Surrogate-model predictions

ML-r²SCAN+rVV10 run on Nb3Sn(100) with a TaIr3(110) overlayer finished: work of separation (WoS) = 5.56 J/m²